Within ML-r2SCAN, AuTa3/amorphous ZrO2 (remark: a learned potential made the glass) is found to have an unrelaxed work of separation of 2.8 J/m^2.
Within ML-r2SCAN, Cd3Tc/amorphous SiO2 (remark: a learned potential made the glass) is found to have an unrelaxed work of separation of 0.1 J/m^2.
W3Ir/amorphous HfO2 was studied in ML-r2SCAN (remark: a learned potential made the glass), where its unrelaxed work of separation equals 3.0 J/m^2.
crystalline Zn on amorphous Al2O3 was studied in ML-r2SCAN (remark: a learned potential made the glass), where its unrelaxed work of separation equals 0.6 J/m^2.
Within ML-r2SCAN, Nb3Fe/amorphous ZrO2 (remark: a learned potential made the glass) is found to have an unrelaxed work of separation of 3.3 J/m^2.
crystalline Ni3Fe/amorphous Al2O3 was studied in ML-r2SCAN (remark: a learned potential made the glass), where its unrelaxed work of separation equals 1.4 J/m^2.
Ni3Fe on amorphous ZrO2 was studied in ML-r2SCAN (remark: a learned potential made the glass), where its unrelaxed work of separation equals 1.9 J/m^2.
crystalline RhN on amorphous HfO2 with 4.5 O/nm² between them was studied in ML-r2SCAN (remark: a learned potential made the glass), where its unrelaxed work of separation equals 2.8 J/m^2.
Within ML-r2SCAN, crystalline TiHfC2/amorphous HfSiO4, with 2 interfacial O atoms per nm² (remark: a learned potential made the glass) is found to have an unrelaxed work of separation of 2.5 J/m^2.
Within ML-r2SCAN, Al3Zr/amorphous HfO2, with 2 interfacial O atoms per nm² (remark: a learned potential made the glass) is found to have an unrelaxed work of separation of 2.6 J/m^2.
Within ML-r2SCAN, Tc3Ir/amorphous ZrO2, with 2 interfacial O atoms per nm² (remark: a learned potential made the glass) is found to have an unrelaxed work of separation of 2.7 J/m^2.
Within ML-r2SCAN, crystalline NbZrN2/amorphous Al2O3 (remark: a learned potential made the glass) is found to have an unrelaxed work of separation of 1.2 J/m^2.
Within ML-r2SCAN, largely disordered IrMg/amorphous Al2O3 (remark: a learned potential made the glass) is found to have an unrelaxed work of separation of 3.5 J/m^2.
Within ML-r2SCAN, crystalline Hf3Al/amorphous ZrO2, with 2 interfacial O atoms per nm² (remark: a learned potential made the glass) is found to have an unrelaxed work of separation of 4.3 J/m^2.
Within ML-r2SCAN, Tc/amorphous HfO2, with 4.5 interfacial O atoms per nm² (remark: a learned potential made the glass) is found to have an unrelaxed work of separation of 2.7 J/m^2.
crystalline NbRu/amorphous Al2O3, with 7 interfacial O atoms per nm² was studied in ML-r2SCAN (remark: a learned potential made the glass), where its unrelaxed work of separation equals 2.2 J/m^2.
Within ML-r2SCAN, Ti3Lu/amorphous ZrO2, with 4.5 interfacial O atoms per nm² (remark: a learned potential made the glass) is found to have an unrelaxed work of separation of 4.3 J/m^2.
Within ML-r2SCAN, crystalline AlN/amorphous HfO2 (remark: a learned potential made the glass) is found to have an unrelaxed work of separation of 2.9 J/m^2.
crystalline Mo3NiN4 on amorphous Al2O3 with 2 O/nm² between them was studied in ML-r2SCAN (remark: a learned potential made the glass), where its unrelaxed work of separation equals 2.4 J/m^2.
Within ML-r2SCAN, crystalline Y3ZrN4/amorphous ZrO2, with 4.5 interfacial O atoms per nm² (remark: a learned potential made the glass) is found to have an unrelaxed work of separation of 4.8 J/m^2.
Within ML-r2SCAN, largely disordered PdY on amorphous Al2O3 with 2 O/nm² between them (remark: a learned potential made the glass) is found to have an unrelaxed work of separation of 3.6 J/m^2.
Within ML-r2SCAN, Al3Pt on amorphous HfSiO4 with 2 O/nm² between them (remark: a learned potential made the glass) is found to have an unrelaxed work of separation of 1.7 J/m^2.
Within ML-r2SCAN, Ta3Be/amorphous Al2O3 (remark: a learned potential made the glass) is found to have an unrelaxed work of separation of 3.0 J/m^2.
Sc3Mo/amorphous HfSiO4 was studied in ML-r2SCAN (remark: a learned potential made the glass), where its unrelaxed work of separation equals 3.3 J/m^2.
Within ML-r2SCAN, Hf3Be/amorphous Al2O3 (remark: a learned potential made the glass) is found to have an unrelaxed work of separation of 3.8 J/m^2.
CoPd/amorphous HfO2 was studied in ML-r2SCAN (remark: a learned potential made the glass), where its unrelaxed work of separation equals 1.4 J/m^2.
Within ML-r2SCAN, crystalline Hf3TaN4 on amorphous Al2O3 (remark: a learned potential made the glass) is found to have an unrelaxed work of separation of 1.0 J/m^2.
largely disordered Mo3Zr on amorphous Al2O3 with 4.5 O/nm² between them was studied in ML-r2SCAN (remark: a learned potential made the glass), where its unrelaxed work of separation equals 2.6 J/m^2.
Within ML-r2SCAN, Au3Cu on amorphous ZrO2 (remark: a learned potential made the glass) is found to have an unrelaxed work of separation of 0.7 J/m^2.
Within ML-r2SCAN, crystalline AlYN2/amorphous ZrO2 (remark: a learned potential made the glass) is found to have an unrelaxed work of separation of 3.1 J/m^2.
Within ML-r2SCAN, crystalline Ti3AlN4/amorphous Al2O3, with 7 interfacial O atoms per nm² (remark: a learned potential made the glass) is found to have an unrelaxed work of separation of 4.4 J/m^2.
Within ML-r2SCAN, PtSi on amorphous HfO2 (remark: a learned potential made the glass) is found to have an unrelaxed work of separation of 1.9 J/m^2.